Crystal; Symmetry; System; Functional; Remark; Result
La2Mn6Ru7SbO24; P-1; -; ML-HSE; -; predicted band gap 1.00 eV
La3Ni; Cmcm, #63; -; ML-r²SCAN; -; plasma frequency 2.60 eV
a-Zr0.37Si0.36Hf0.27Ox; -; -; ML-r²SCAN; a learned potential made the glass; static dielectric constant 13.0
Sr2MnS4; C2/m; at 300 K; ML-r²SCAN; -; isotopically pure lattice thermal conductivity 1.58 W/(m K)
Sb2OSe2; R3m, #160; Se_{Sb}; ML-HSE; further charges may be stable; transition level above valence band (+1/0) 0.36 eV
ZnGa4CuAg; P1, #1; -; ML-r²SCAN; -; shear modulus 25.4 GPa
Ag2ZnF4; I4/mmm, #139; -; ML-HSE; -; electronic permittivity 2.71
HgGa4Sb4Te; R3m, #160; Li_{Hg}; ML-DD-RSH-CAM; further charges may be stable; transition level above valence band (0/-1) 0.00 eV
HfTaMn4; P-1, #2; -; ML-r²SCAN; -; bulk modulus 100 GPa
Co3Ti4; R-3m, #166; (10-11)-oriented surface; ML-r²SCAN; -; surface energy 2.26 J/m2
ReB2/Ge (110) stack; -; -; ML-r²SCAN; -; interface energy 2.55 J/m²
two-layer HfBr4O12; -; -; ML-r2SCAN+rVV10; this method failed a lab check; work of separation 0.477 J/m²
Bi12CoO20 sillenite; -; (301)-oriented surface; ML-r2SCAN+U; -; ionization potential 5.09 eV
Sc2IrAl3; R-3m, #166; (0001)-oriented surface; ML-r²SCAN; -; work function 3.41 eV
Sn3As3P; I213, #199; -; ML-r2SCAN+rVV10; -; formation energy -0.02 eV/atom
a-Se0.5Al0.27Ge0.23; -; -; ML-r2SCAN+D3; a learned potential made the glass; predicted gap without tail states 1.90 eV
a-Y0.67Ta0.17B0.16O1.67; -; -; ML-r2SCAN+rVV10; a learned potential made the glass; formation energy -3.55 eV/atom
stack with a mixed oxide of lanthanum (50%) and radium (50%) between amorphous SiO2 and amorphous HfO2; -; -; ML-r²SCAN; "a learned potential made the glass; this method failed a lab check; the HfO2 is largely crystalline"; threshold shift -0.917 V
LiNpI6; P-31m, #162; -; ML-r2SCAN+rVV10; -; hole mass 2.23 m_e
BiMn2GaS6; P21/m; (010) surface; ML-r2SCAN+rVV10; -; work function 5.48 eV
LaGe2Au; P4/mmm, #123; (001)-oriented surface; ML-r²SCAN; -; work function 4.47 eV
amorphous Ti0.56B0.21Fe0.15Ga0.08 alloy; -; -; ML-r²SCAN; a learned potential made the glass; density 5.24 g/cm³
amorphous Fe39Co53Nb8; -; -; ML-r²SCAN; a learned potential made the glass; density 8.41 g/cm³
stack with a mixed oxide of lutetium (50%) and protactinium (50%) between amorphous SiO2 and amorphous HfO2; -; -; ML-r²SCAN; "a learned potential made the glass; this method failed a lab check; the HfO2 is largely crystalline"; threshold shift -0.093 V
Cs3Y(PO4)2; P-3m1, #164; -; ML-r²SCAN; without LO-TO splitting; highest zone-center phonon 1120 cm-1
CoTa2F12; P-1, #2; -; ML-r2SCAN+U+rVV10 and HSE06; -; static dielectric constant 5.36
CsScCo4As4; P4/mmm, #123; -; ML-r²SCAN; -; shear modulus 38.1 GPa
SrMn2O3(O2); Cmcm; -; ML-r2SCAN+U; -; formation energy -2.22 eV/atom
Ra2SiSe4; P21/m, #11; V_{Si}; ML-r2SCAN+rVV10 with HSE06 band edges; further charges may be stable; transition level above valence band (+1/0) 0.78 eV
WC-type MoP (10-11)/orthorhombic MoO3 (100) interface; -; -; ML-r2SCAN+rVV10 with HSE06 band edges; this method failed a lab check; electron barrier 0.26 eV
BaBe8C3N2; P-3m1, #164; neutral V_{N}, N-rich; ML-r²SCAN; -; formation energy 4.57 eV
interface between Au (001) and LaPO4 (010); -; -; ML-r2SCAN+rVV10 with HSE06 band edges; -; electron barrier 4.28 eV